Surrogate-model predictions

A single Mo vacancy in the first coordination shell of a single Mn interstitial in bulk 2H-MoS2 was studied in surrogate HSE06, where its binding energy (positive if they attract) (v_Mo(-2) + Mn_i(+1) → v_Mo–Mn_i(-1)) equals 3.49 eV.

Within estimated HSE06, the Ge_C substitutional defect and an extra Ni atom between lattice sites on neighbouring sites in cubic diamond (C) is found to have a binding energy (positive if they attract) (Ge_C(0) + Ni_i(0) → Ge_C–Ni_i(0)) of 0.24 eV.

Within estimated HSE06, a complex of substitutional Nb on the Hf sublattice and Re on the Si site in HfSiO4 (I41/amd) is found to have a binding energy (positive if they attract) (Fermi level at the conduction band's bottom) of -0.36 eV.

The Li_Si substitutional defect and a single O vacancy side by side in Si2N2O (Cmc21) was studied in estimated HSE06, where its binding energy of the complex formed via Li_Si(-2) + v_O(0) → Li_Si–v_O(-2) equals 2.38 eV.

The B_In-Ga_P complex in zinc-blende InP was studied in surrogate HSE06, where its binding energy of the +2 complex equals 0.94 eV.

A vacancy of O next to interstitial Mn in monoclinic Ga2O3 was studied in ML-predicted HSE06, where its binding energy (positive if they attract) (v_O(0) + Mn_i(0) → v_O–Mn_i(0)) equals 0.59 eV.

O on S's site next to Ti on W's site in bulk 2H-WS2 was studied in ML-HSE06, where its binding energy of the neutral pair equals 0.41 eV.

The Bi_Si-Li_i complex in c-Si was studied in ML-predicted HSE06, where its binding energy for E_F pinned at the conduction band's bottom equals 0.18 eV.